Formula	Space group	Functional	Net magnetic moment [μB/atom]
ZrZn4Sn2Se10	C222	ML-r2SCAN+rVV10	0.000
monoclinic Ca8La12Sc10N5	Cm, no. 8	ML-r2SCAN	0.003
monoclinic NaCa2F5	C2, no. 5	ML-r2SCAN	0.000
rhombohedral C12O13	R-3, no. 148	ML-PBEsol	0.000